# Neural-network predictions for possibly hypothetical materials (not calculations)

[ML-DD-RSH-CAM with spin-orbit coupling] Rb4Te2SeS in Pnma: predicted bandgap = 2.8 eV
[ML-DFT-HSE06] Mg6SnS8 in Fm-3m: predicted bandgap = 2.5 eV